A fitted model's guesses for materials that may not exist.

* Zn4P2S6O3 in P21/c, monoclinic: ML-r²SCAN elastic constant C44 18.3 GPa
* Fd-3m Si(100) on F-43m BeSe(100): ML-r2SCAN+rVV10 shortest interatomic distance across the interface 2.21 angstrom
* LiHoPd6O8 in Pm-3, cubic: ML-r2SCAN+rVV10 free-carrier plasma energy without interband screening 1.34 eV
* PbTe2O8 in P31m, trigonal: ML-r²SCAN vibrational free energy F_vib at T = 50 K 69.7 meV atom⁻¹
* Ca2Pd6Sb3 in P-62m, hexagonal: ML-r²SCAN spectral position of the reflectivity minimum 609 nm
* Cu2SnTe3(010) deposited on rhombohedral CuAlO2(01-12): ML-r2SCAN+rVV10 with HSE06 band edges (remark: this method failed a lab check) barrier height Φ_Bp 1.66 eV
* Ti2Au5Sb2 in P1, triclinic: ML-r2SCAN+rVV10 ρ 12.5 g/cc
* Pt2PdAl2 in P4/mbm, tetragonal: ML-r²SCAN maximum ρλ over the transport axes 16.4 ×10⁻¹⁶ Ω m²